# Predictions of a model fitted to DFT for materials that may not exist (not first-principles results)

When the (511) face of FeK2Se2 (Cc) (from the bulk band edges) is calculated with ML-HSE06 hybrid DFT, the E_vac − E_VBM is 4.0 eV.
When the (110) face of WNi2O4 (Fddd) (from the bulk band edges) is calculated with ML-r2SCAN meta-GGA, the E_vac − E_VBM is 5.4 eV.
When the (100) face of Mn3Si2O7 (Cmc2_1) (from the bulk band edges) is calculated with ML-HSE06 hybrid DFT, the E_vac − E_VBM is 5.8 eV.
We ran ML-r2SCAN+rVV10 on the (110) face of Al2Ca5As6 (Pbam) (from the bulk band edges) and found that its E_vac − E_VBM is 3.8 eV.